Task: estimate the ML-r2SCAN result for Si₂₀Ni₁₀Pd₂Au₃ (Fmmm, no. 69).
Answer: DOS(EF) 0.26 per eV per atom

Task: estimate the ML-r2SCAN result for ordered Ga₀.₈₇₅Al₀.₁₂₅Bi (F4̄3m, no. 216).
Answer: DOS(EF) 0.029 per eV per atom

Task: estimate the ML-r2SCAN result for Ag₂Pd₂Y₇ (Imm2, no. 44).
Answer: DOS(EF) 0.9 per eV per atom

Task: estimate the ML-r2SCAN+rVV10 result for SrPtBi2 (P4/nmm).
Answer: DOS(EF) 0.48 per eV per atom

Task: estimate the ML-r2SCAN result for ZnAuHf₂ (P4/mmm, no. 123).
Answer: DOS(EF) 0.8 per eV per atom

Q: What does ML-r2SCAN give for Al₄YSi (P6̄m2, no. 187)?
A: The DOS(EF) is 0.40 per eV per atom.

Task: estimate the ML-r2SCAN result for Pt₃Pd₃Si₂ (Cmcm, no. 63).
Answer: DOS(EF) 0.34 per eV per atom

Q: What does ML-r2SCAN give for Ni₂SrSb (I4mm, no. 107)?
A: The DOS(EF) is 0.63 per eV per atom.

Q: What does ML-r2SCAN give for InCuPtSc (F4̄3m, no. 216)?
A: The DOS(EF) is 0.45 per eV per atom.

Q: What does ML-r2SCAN give for AuPd₂Ti₃ (P4/mmm, no. 123)?
A: The DOS(EF) is 0.8 per eV per atom.

Q: What does ML-r2SCAN give for Np₃Te₄ (I4̄m2, no. 119)?
A: The DOS(EF) is 0.37 per eV per atom.

Task: estimate the ML-r2SCAN result for PtYb₂ (Pnma, no. 62).
Answer: DOS(EF) 0.9 per eV per atom

Task: estimate the ML-r2SCAN result for BeNb2InRh2 (Fd-3m).
Answer: DOS(EF) 0.62 per eV per atom

Q: What does ML-r2SCAN give for Zr₄MgS₈ (R3̄m, no. 166)?
A: The DOS(EF) is 0.35 per eV per atom.

Task: estimate the ML-r2SCAN result for RhPtAg6 (P4/mmm).
Answer: DOS(EF) 0.48 per eV per atom

Q: What does ML-r2SCAN give for Pd₂Al₂Y₂C (Pmmn, no. 59)?
A: The DOS(EF) is 0.55 per eV per atom.